Calculated results with some random noise added

We ran approximate HSE06 on Ba substituting for Hf as a nearest neighbour of a single Mg atom replacing Hf in monoclinic HfO2 (remark: the host may rearrange around Ba_Hf–Mg_Hf(-2); the host may rearrange around Ba_Hf(0)) and found that its binding energy (positive if they attract) (Ba_Hf(0) + Mg_Hf(-2) → Ba_Hf–Mg_Hf(-2)) is 1.42 eV.